These calculated values have been blurred a little, so none is exact

Q: What does approximate HSE06 give for the Li_Zn-V_O complex in wurtzite ZnO (remark: a level of Li_Zn(0) may be missing; Li_Zn probably holds its hole too weakly here)?
A: The binding energy of the neutral pair is 1.74 eV.